At the ML-r²SCAN+rVV10 with HSE06 band edges level, the F_S defect in Ge₂S₇ (P2₁/c) (in the growth limit that most favours this defect) (remark: further charges may be stable) shows a formation energy with the Fermi level at midgap of 1.16 eV. At the ML-r²SCAN+rVV10 level, amorphous B54Hf35Al11 oxide (remark: a learned potential made the glass) shows a Young's modulus E of 88 GPa. At the ML-HSE06+SOC level, the junction between GaAsP (P fraction 0.0625) and AlAsSb (Sb fraction 0.25) (substrate: Al₀.₅₆₂₅Ga₀.₄₃₇₅P(001)) (remark: this method failed a lab check) shows a valence band step from AlAs₀.₇₅Sb₀.₂₅ to GaAs₀.₉₃₇₅P₀.₀₆₂₅ of 0.03 eV. At the ML-r²SCAN+rVV10 level, tetragonal MnPd(110) on orthorhombic BeAl₂O₄(101), lattice match 2 (remark: this method failed a lab check) shows an ideal work of separation of 1.57 J/m². At the ML-HSE06+SOC level, the junction between InP and In₀.₃₁₂₅Al₀.₃₁₂₅Ga₀.₃₇₅As (substrate: InP(001)) (remark: this method failed a lab check) shows a valence band step from In₀.₃₁₂₅Al₀.₃₁₂₅Ga₀.₃₇₅As to InP of -0.35 eV. At the ML-HSE06+SOC level, Hg0.1875Zn0.25Cd0.4375Mg0.125Te/CdSe0.3125Te0.6875 on CdTe(001) (remark: this method failed a lab check) shows a valence band step from CdSe₀.₃₁₂₅Te₀.₆₈₇₅ to Hg₀.₁₈₇₅Zn₀.₂₅Cd₀.₄₃₇₅Mg₀.₁₂₅Te of 0.14 eV. At the ML-r²SCAN level, Cd₄Zr₇As₆ (Im-3m) shows a modulus of rigidity of 42.7 GPa. According to ML-r²SCAN, the V_Co⁰ defect in MgCo₃Si₇ (R-3c) (under cobalt-rich conditions) has an E_f of 2.53 eV. At the ML-r²SCAN+rVV10 with HSE06 band edges level, hexagonal AuSn(0001) deposited on hexagonal GaN(0001)A (remark: this method failed a lab check) shows an electron barrier height of 0.91 eV. At the ML-r²SCAN+rVV10 level, La6SnTe5 (C2/m) shows a K0 of 58 GPa. According to ML-r²SCAN+rVV10 with HSE06 band edges, cubic CsPbF₃(100) on orthorhombic GeS(001) has a valence band step from GeS to CsPbF₃ of 0.07 eV. At the ML-HSE06 level, Sr3Sc2O5F2 (I4/mmm) shows an electronic dielectric constant of 3.22.